Surrogate-model predictions

{"compound": "tetragonal SrTiO3", "space_group": "I4/mcm", "system": "P on O's site next to Zr on Ti's site", "method": "surrogate HSE06", "remark": "shallow levels aren't counted", "(+1/+3) thermodynamic transition level above the valence band edge [eV]": 1.93}
{"compound": "monoclinic HfO₂", "space_group": "P2₁/c", "system": "F_O–Liᵢ center", "method": "surrogate HSE06", "binding energy of the complex (n-type limit, E_F = E_c, positive = bound) [eV]": 0.57}